Machine-learning estimates, not calculations

| compound | method | remark | work of separation [J/m²] |
|---|---|---|---|
| W(100) (Im-3m) on TaB2(10-12) (P6/mmm) | ML-predicted r2SCAN+rVV10 | - | 6.4 |
| CoPt(100) (P4/mmm) on PdSi(011) (Pnma) | ML-predicted r2SCAN+rVV10 | - | 3.5 |
| Pmmn TaNi3(001) on Pnma CuSbS2(001) | ML-predicted r2SCAN+rVV10 | this method failed a lab check: work of separation | 1.9 |
| Bi(01-12) (R-3m) on Nb5N6(10-10) (P63/mcm) | ML-predicted r2SCAN+rVV10 | - | 2 |
| Li2S(110) (Fm-3m) on GdTaO4(001) (P2/c) | ML-predicted r2SCAN+rVV10 | - | 0.9 |
| Ba(110)/VN(110) interface | ML-predicted r2SCAN+rVV10 | this method has passed no lab check, and failed one on pairs that react | 2.3 |
| Ir(111)/rutile-structured SiO2(110) interface | ML-predicted r2SCAN+rVV10 | this method failed a lab check: a work of adhesion's change between two substrates | 0.8 |
| Ti5Al2C3(0001) (R-3m) on YB12(111) (Fm-3m) | ML-predicted r2SCAN+rVV10 | - | 8.3 |
| SrPd5(0001) (P6/mmm) on InSe(0001) (R3m) | ML-predicted r2SCAN+rVV10 | this method failed a lab check: work of separation | 1.2 |
| LaMg3(100) (Fm-3m) on HfO2(100) (P42/nmc) | ML-predicted r2SCAN+rVV10 | this method failed a lab check: work of separation | 1.7 |
| RuAl(110) (Pm-3m) on ZrW2(110) (Fd-3m) | ML-predicted r2SCAN+rVV10 | - | 4.9 |
| CuAlSe2(110) (I-42d) on Sr2Nb2O7(010) (Cmc21) | ML-predicted r2SCAN+rVV10 | - | 1 |
| Pb2OClF(010) (Cmme) on BaO(100) (Fm-3m) | ML-predicted r2SCAN+rVV10 | - | 0.3 |
| YPd3(110) (Pm-3m) on Bi2TeO5(100) (Aem2) | ML-predicted r2SCAN+rVV10 | this method failed a lab check: work of separation | 1.3 |
| WTe2(001) (Pmn21) on HfTe5(010) (Cmcm) | ML-predicted r2SCAN+rVV10 | - | 0.2 |
| P6/mmm YGa2(10-11) on Pm-3m ErMg(110) | ML-predicted r2SCAN+rVV10 | - | 2.2 |